| Compound | Symmetry | Theory | Elastic modulus c12 [GPa] |
|---|---|---|---|
| HgLaMg | P-62m | ML-DFT (r2SCAN) | 34 |
| Ga₅Ge₄Sb₄ | Pm-3 | ML-DFT (r2SCAN) | 37 |
| MnRhZr₄ | I422 | ML-DFT (r2SCAN) | 92 |
| Sr5Ga4Te4Se7 | Imm2 | ML-r2SCAN+rVV10 | 21 |
| Ga₃MgNi₄ | R3 | ML-DFT (r2SCAN) | 116 |
| AuP₂ | C2/c | ML-DFT (r2SCAN) | 58 |
| C₆NiO₆Pt | Fm-3m | ML-DFT (r2SCAN) | 34 |
| Cd₂Ge | Fm-3m | ML-DFT (r2SCAN) | 42 |
| GeLa₂Zr₆ | P-62m | ML-DFT (r2SCAN) | 58 |
| CuFeO₃ | Pmma | ML-DFT (r2SCAN) | 114 |
| Y2Ni5O9 | Fmm2 | ML-r2SCAN+U | 112 |
| La₆PtRe | P-31c | ML-DFT (r2SCAN) | 27 |
| As₃Bi₄Ca₁₂Se | Im-3m | ML-r2SCAN+rVV10 | 17 |
| Al₃Ru₄Si | Pmmm | ML-DFT (r2SCAN) | 160 |
| LiO₅SbTi | Pnma | ML-DFT (r2SCAN) | 73 |
| BiNb₂NdO₈ | I-4m2 | ML-DFT (r2SCAN) | 52 |
| CrSb₂Zr₆ | P-62m | ML-DFT (r2SCAN) | 80 |
| Y3TaN4 | Cmmm | ML-DFT (r2SCAN) | 99 |
| Sr6Pd2In | Immm | ML-DFT (r2SCAN) | 18 |
| La2Rh4AlAs3 | P-4m2 | ML-DFT (r2SCAN) | 97 |
| NbSn₂Ti₃ | P-3m1 | ML-DFT (r2SCAN) | 101 |
| As₉CMo₄Nb₃Sc₁₂ | Amm2 | ML-DFT (r2SCAN) | 84 |
| URu2As2 | I4/mmm | ML-DFT (r2SCAN) | 127 |
| AsMn₂Te₃ | Pm | ML-DFT (r2SCAN) | 26 |